Zr₆Mn₂Ag₃Ir₆Pd₁₄ [Cm]; ML-r²SCAN; predicted band gap E_g 0.00 eV
HoIr4Zn4 [P42/n]; ML-r²SCAN (remark: 4f levels left out); predicted band gap E_g 0.00 eV
La4CoO8 [Cmmm]; ML-r²SCAN+U; predicted band gap E_g 1.38 eV
PdS₂I₆ [P1̄]; ML-r²SCAN+rVV10; predicted band gap E_g 0.94 eV